This document contains no calculations or measurements, only machine-learned estimates of what each named method would give. Some random noise has been added.

With the ML-HSE06 functional, the binding energy (drop in energy from two distant neutral defects to one neutral pair) for the O interstitial with Cd substituting for Ge as its nearest neighbour in germanium works out to 0.6 eV.
If you need the segregation energy (energy change on moving the dopant from inside the semiconductor to its most stable interface site) for Sb substituting for Si at an interface site in the ZrSi2/SiGe(001) stack (remark: an idealized interface), ML-r2SCAN gives about -1.14 eV.
System: Sn at a site normally held by Si in the interfacial region of amorphous Ta0.7La0.3O2.2/Si(001) (remark: an idealized interface; a learned potential made the glass); functional: ML-r2SCAN; segregation energy (minimum dopant energy over interface sites minus its energy within the semiconductor): 0.40 eV.
In ML-r2SCAN, the relaxed film-substrate work of separation associated with the Ta(110)/YAlO3(100) (orthorhombic perovskite structure) stack with 11.8 atoms of H per square nanometre between the layers (remark: not checked against measurements) is 1.4 J/m2.
Based on ML-r2SCAN+rVV10, the work of separation after relaxation for HfO2(001) (tetragonal zirconia structure) covered first with 0.20 ML of N and then with Ta(110) (remark: this method failed a lab check: a work of adhesion's change between two substrates) is estimated at 2.50 J/m2.
Note that the ML-HSE06 binding energy for Pt substituting for Ge next to interstitial Ta in SiGe (remark: all defects neutral) is 2.13 eV.
As for the Ag_i defect held at the vacancy-dopant cluster Si4V in germanium, the interstitial detachment energy (cost of moving the added interstitial far from the cluster, all species neutral) with ML-HSE06 comes out at about 3.8 eV.
ML-HSE06 predicts the pairwise binding energy for an adsorbed W atom and the N-on-Se substitution in adjacent positions in the monolayer WSe2 lattice (remark: all defects neutral) to be 1.6 eV.
